# A fitted model's guesses (not simulated directly)

ML-r²SCAN gives the a-HfO2–crystalline Mo3Mg interface, with 7 interfacial O atoms per nm² (remark: a learned potential made the glass) a unrelaxed work of separation of 3.2 J/m². ML-HSE06 with spin–orbit coupling predicts that In0.3125Ga0.6875Sb/Al0.25Ga0.75Sb on In0.125Al0.875Sb(001) (remark: this method failed a lab check) has an electron barrier from the first layer into the second of 0.3 eV. ML-r²SCAN+rVV10 predicts that monoclinic AgY4Te2Se(1 1 1) surface in P2/m, no. 10 has a surface energy of 0.8 J/m². ML-r²SCAN gives orthorhombic Ir2Sc3C2 in Pmm2, no. 25 an estimated band gap of 0.0 eV.